Estimates from a network trained on simulations for materials that may not exist

[ML-r²SCAN+rVV10] bilayer of Na2TeO3 (remark: this method failed a lab check): W_sep = 0.327 J/m2
[ML-r²SCAN+rVV10] bilayer of Hg3SbSe4I (remark: this method failed a lab check): W_sep = 0.339 J/m2
[ML-r²SCAN+rVV10] bilayer Ni2AsTe2 (remark: this method failed a lab check): W_sep = 0.379 J/m2
[ML-r²SCAN+rVV10] bilayer Fe(OH)2 (remark: this method failed a lab check): W_sep = 0.590 J/m2